Estimates, from a fitted model

Columns: ML-estimated energy gap [eV]; ML-estimated total thermal conductivity [W/m·K]
Na0.05Cs0.95ScSe2O6 = 5.13, 1.47
Bi4B1.9In0.1O9 = 3.16, 1.36
B0.4Ti0.6Cl2 = 2.24, 2.03
AlGeAgSe4 = 2.22, 0.71
Gd0.03Co0.97O = 2.77, 7.9
Cs2MnF0.04H8.96 = 3.38, 1.35
Sr2Nd2MgSb3As = 0.64, 1.09
tetragonal CrKOSe [P4/nmm, No. 129] = 1.72, 2.54
KP3(TeO6)2 = 4.47, 1.80
Zn6Si6O24H12 [R-3] = 6.21, 4.16
Nd3CuSiO7 = 3.07, 1.70
V0.8Ti0.2Zn2BiO6 = 2.56, 1.49
Bi2SBr2O11 = 3.92, 0.96
orthorhombic Ba0.6Eu0.4LiSb [Pnma, No. 62] = 0.81, 1.60
ZnSe0.7O0.3 = 2.29, 4.18
Mg2.76Fe0.24CdTe4 = 2.30, 1.98